These calculated values have been blurred a little, so none is exact

| Compound | Symmetry | System | Method | Remark | Result |
|---|---|---|---|---|---|
| α-quartz silica | P3221 | C–Zr complex (CSi–ZrSi) | approximate HSE06 hybrid DFT | C_Si–Zr_Si(-2) has rearranged away from the named sites; the host may rearrange around C_Si–Zr_Si(-2) | transition level below conduction band (-1/-2) 0.97 eV |
| monoclinic zirconia | - | La–Y complex (LaZr–YZr) | approximate HSE06 hybrid DFT | - | binding energy (positive if they attract) (Fermi level at the conduction band's bottom) -0.3 eV |
| hcp cobalt | - | B_i migration | approximate r2SCAN meta-GGA | - | migration barrier (within the (0 0 1) plane) 0.02 eV |
| 4H-silicon carbide | - | Al–C complex (AlSi–CSi) | approximate HSE06 hybrid DFT | - | binding energy (positive if they attract) (Al_Si(-1) + C_Si(0) → Al_Si–C_Si(-1)) 0.18 eV |
| bixbyite yttrium oxide | - | Vac_Y-mediated La_Y diffusion, 3- charge state | approximate HSE06 hybrid DFT | - | migration barrier (in all three dimensions) 2.82 eV |
| ordered Hf0.5Zr0.5O2 | Pc | Mg–W complex (MgHf–WHf), alloy with ordered site occupancy | approximate HSE06 hybrid DFT | - | binding energy (positive if they attract) (Mg_Hf(-2) + W_Hf(+2) → Mg_Hf–W_Hf(0)) 1.22 eV |
| IGZO | P2/m | vacancy–H complex (Vac_Ga–H_i), alloy with ordered site occupancy | approximate HSE06 hybrid DFT | the host may rearrange around v_Ga–H_i(+1); the host may rearrange around v_Ga(0); v_Ga can rearrange into a lower defect | binding energy (positive if they attract) (v_Ga(0) + H_i(+1) → v_Ga–H_i(+1)) 1.21 eV |
| alpha-alumina | R-3c | C–Zn complex (CO–ZnAl) | approximate HSE06 hybrid DFT | - | transition level below conduction band (+2/+1) 5.09 eV |
| Si | Fd-3m | Mo migration by the interstitial mechanism, diamond-cubic, charge 0 | approximate r2SCAN meta-GGA | At the highest saddle the closed shell isn't the lowest electronic state; If the spin changes on the way, to 2 unpaired electrons, the barrier in r2SCAN could be as low as 2.26 eV; If the spin changes on the way, to 2 unpaired electrons, the barrier in HSE06 could be as low as 2.20 eV; If the spin changes on the way, to 4 unpaired electrons, the barrier in r2SCAN in the smaller cell could be as low as 2.32 eV | migration barrier (in all three dimensions) 2.44 eV |
| indium phosphide | - | Cd–Zn complex (CdIn–ZnIn) | approximate HSE06 hybrid DFT | - | binding energy (positive if they attract) (Fermi level at the conduction band's bottom) -0.33 eV |
| cubic zinc sulfide | - | Cl–H complex (Cl_S–H_i) | approximate HSE06 hybrid DFT | - | binding energy (positive if they attract) (Fermi level at mid-gap) 0.07 eV |
| zinc oxide | - | Cu–In complex (CuZn–InZn) | approximate HSE06 hybrid DFT | - | transition level above valence band (+1/0) 2.25 eV |
| α-SnO | P4/nmm | F on O's site next to a vacancy of O | approximate HSE06 hybrid DFT | - | transition level below conduction band (+3/+1) 0.51 eV |
| β-silicon nitride | - | Hf–O complex (HfSi–ON) | approximate HSE06 hybrid DFT | the host may rearrange around O_N(0) | binding energy (positive if they attract) (between neutral defects) 1.33 eV |
| rhombohedral yttrium oxyfluoride | - | Cr_i migration, 3+ charge state, unpaired electrons: 3 | approximate HSE06 hybrid DFT | r2SCAN's barrier changed by +0.56 eV from the smaller supercell to the larger, so it may not be converged in the cell's size; In r2SCAN the search met a form with two or more host atoms on other elements' sites, 2.6 eV under the path's top | migration barrier (within the (0 0 1) plane) 3.27 eV |
| gallium nitride | - | B–B complex (BGa–BGa) | approximate HSE06 hybrid DFT | - | transition level above valence band (+1/0) 0.83 eV |
| alpha-quartz GeO2 | P3121 | vacancy of Ge next to a vacancy of O | approximate HSE06 hybrid DFT | the host may rearrange around v_Ge–v_O(0); v_Ge–v_O(0) may not be converged; v_Ge–v_O can rearrange into a lower defect; v_Ge can rearrange into a lower defect | binding energy (positive if they attract) (v_Ge(0) + v_O(0) → v_Ge–v_O(0)) 3.83 eV |
| magnesium oxide | - | Li–Na complex (LiMg–NaMg) | approximate HSE06 hybrid DFT | - | binding energy (positive if they attract) (Li_Mg(0) + Na_Mg(0) → Li_Mg–Na_Mg(0)) 0.58 eV |
| bixbyite indium oxide | - | Zr–H complex (Zr_In–H_i) | approximate HSE06 hybrid DFT | - | binding energy (positive if they attract) (Zr_In(+1) + H_i(+1) → Zr_In–H_i(+2)) -0.31 eV |
| monoclinic hafnium oxide | P21/c | C–Sr complex (CO–SrHf) | approximate HSE06 hybrid DFT | - | transition level above valence band (-3/-4) 5.17 eV |
| 2H-tungsten disulfide | P63/mmc | C–O complex (CS–OS) | approximate HSE06 hybrid DFT | C_S–O_S(0) has its parts in two layers; C_S–O_S(-1) has its parts in two layers | transition level above valence band (0/-1) 0.52 eV |
| hexagonal La2O3 | P-3m1 | interstitial H next to interstitial H | approximate HSE06 hybrid DFT | - | transition level above valence band (0/-2) 3.94 eV |
| diamond (carbon) | - | B–N complex (BC–NC) | approximate HSE06 hybrid DFT | - | binding energy (positive if they attract) (B_C(-1) + N_C(0) → B_C–N_C(-1)) 0.85 eV |
| zircon-type ZrSiO4 | - | W_i migration, 2+ charge state, unpaired electrons: 2 | approximate HSE06 hybrid DFT | If the spin changes on the way, to 0 unpaired electrons, the barrier in r2SCAN could be as low as 0.99 eV; If the spin changes on the way, to 0 unpaired electrons, the barrier in HSE06 could be as low as 1.05 eV | migration barrier (along [0 0 1]) 1.32 eV |
| anatase (titanium dioxide) | - | Mg–N complex (MgTi–NO) | approximate HSE06 hybrid DFT | Mg_Ti–N_O(+5) has rearranged away from the named sites; Mg_Ti–N_O(+5) may not be converged; the host may rearrange around N_O(+7); N_O(+7) may not be converged | binding energy (positive if they attract) (Mg_Ti(-2) + N_O(+7) → Mg_Ti–N_O(+5)) 2.6 eV |
| h-BN | P63/mmc | Si on B's site next to Si on B's site | approximate HSE06 hybrid DFT | - | binding energy (positive if they attract) (Fermi level at mid-gap) -0.66 eV |
| tetragonal rutile tin dioxide | - | Al–Zn complex (AlSn–ZnSn) | approximate HSE06 hybrid DFT | the host may rearrange around Al_Sn–Zn_Sn(0) | binding energy (positive if they attract) (Al_Sn(0) + Zn_Sn(0) → Al_Sn–Zn_Sn(0)) 0.84 eV |
| zinc telluride | - | zinc divacancy (VZn–VZn) | approximate HSE06 hybrid DFT | v_Zn–v_Zn can rearrange into a lower defect | binding energy (positive if they attract) (v_Zn(-2) + v_Zn(-1) → v_Zn–v_Zn(-3)) -0.46 eV |
| cubic Sc2O3 | Ia-3 | F on O's site next to interstitial H | approximate HSE06 hybrid DFT | - | binding energy (positive if they attract) (F_O(+1) + H_i(+1) → F_O–H_i(+2)) -0.34 eV |
| beta-gallium oxide | C2/m | Hf–O complex (Hf_Ga–O_i) | approximate HSE06 hybrid DFT | - | binding energy (positive if they attract) (Hf_Ga(+1) + O_i(-2) → Hf_Ga–O_i(-1)) 1.99 eV |
| orthorhombic yttrium fluoride | - | O_i migration, 2- charge state | approximate r2SCAN meta-GGA | - | migration barrier (within the (1 0 0) plane) 1.19 eV |
| tetragonal strontium titanate | I4/mcm | Sc–H complex (Sc_Ti–H_i) | approximate HSE06 hybrid DFT | sensitive to the host's soft mode; the perfect host can distort, which the reference lacks | binding energy (positive if they attract) (Sc_Ti(-1) + H_i(+1) → Sc_Ti–H_i(0)) -0.07 eV |